amorphous SiO₂-SrO (molar ratio 94:6) by ML-r²SCAN+rVV10 (remark: a learned potential made the glass) => mass density 2.38 g/cm^3
amorphous In₂O₃-Ga₂O₃-CaO (molar ratio 28.2:24.4:47.3) by ML-r²SCAN+rVV10 (remark: a learned potential made the glass) => mass density 5.21 g/cm^3
amorphous Fe₅₃B₂₂Co₁₉C₆ by ML-r²SCAN (remark: a learned potential made the glass) => mass density 7.43 g/cm^3
amorphous Hf39La37Al24 oxide by ML-r²SCAN+rVV10 (remark: a learned potential made the glass) => mass density 6.90 g/cm^3
amorphous Al83B12Si5 oxide by ML-r²SCAN+rVV10 (remark: a learned potential made the glass) => mass density 3.01 g/cm^3
amorphous Ti₄₆S₂₁Ag₁₉Ge₁₄ by ML-r²SCAN+rVV10 (remark: a learned potential made the glass) => mass density 6.00 g/cm^3
amorphous SiO₂-HfO₂-Ta₂O₅-Al₂O₃ (molar ratio 37.4:33.5:14.2:14.8) by ML-r²SCAN+rVV10 (remark: a learned potential made the glass) => mass density 5.57 g/cm^3
amorphous Co₆₂Fe₂₆Hf₁₂ by ML-r²SCAN (remark: a learned potential made the glass) => mass density 9.74 g/cm^3
amorphous Ni68Si32 oxide by ML-r²SCAN+rVV10 (remark: a learned potential made the glass) => mass density 4.14 g/cm^3
amorphous Fe₆₄Co₂₆Ta₁₀ by ML-r²SCAN (remark: a learned potential made the glass) => mass density 9.33 g/cm^3
amorphous Te₆₅In₂₂Ga₁₃ by ML-r²SCAN+rVV10 (remark: a learned potential made the glass) => mass density 5.58 g/cm^3
amorphous Al95Ta5 oxynitride with 50% N by ML-r²SCAN+rVV10 (remark: a learned potential made the glass) => mass density 3.56 g/cm^3
amorphous Hf50Zn30N12Sn8 oxide by ML-r²SCAN+rVV10 (remark: a learned potential made the glass) => mass density 7.83 g/cm^3
amorphous SnO₂-Sc₂O₃-MgO (molar ratio 72.9:10.5:16.6) by ML-r²SCAN+rVV10 (remark: a learned potential made the glass) => mass density 5.76 g/cm^3
amorphous Hf77Ti13Al10 oxide by ML-r²SCAN+rVV10 (remark: a learned potential made the glass) => mass density 8.38 g/cm^3
amorphous S₄₆Se₂₁Sb₁₈Ge₁₅ by ML-r²SCAN+rVV10 (remark: a learned potential made the glass) => mass density 3.71 g/cm^3
amorphous Zr₇₆Ni₁₃N₉Cu₂ by ML-r²SCAN (remark: a learned potential made the glass) => mass density 6.73 g/cm^3
amorphous B₂O₃-WO₃-Bi₂O₃ (molar ratio 48.8:34.7:16.5) by ML-r²SCAN+rVV10 (remark: a learned potential made the glass) => mass density 4.79 g/cm^3
amorphous Si31Sb4Se51Te14 by ML-r²SCAN+rVV10 (remark: a learned potential made the glass) => mass density 3.64 g/cm^3
amorphous Ta₂O₅-MgO-Al₂O₃ (molar ratio 63:31.9:5) by ML-r²SCAN+rVV10 (remark: a learned potential made the glass) => mass density 7.03 g/cm^3
amorphous Y₂O₃-SiO₂-Na₂O (molar ratio 37.4:56.1:6.5) by ML-r²SCAN+rVV10 (remark: a learned potential made the glass) => mass density 4.03 g/cm^3
amorphous Se₅₄Ge₂₃S₂₃ by ML-r²SCAN+rVV10 (remark: a learned potential made the glass) => mass density 3.64 g/cm^3
amorphous P4Te26Se70 by ML-r²SCAN+rVV10 (remark: a learned potential made the glass) => mass density 4.65 g/cm^3
amorphous In45Sn36Ca19 oxide by ML-r²SCAN+rVV10 (remark: a learned potential made the glass) => mass density 6.12 g/cm^3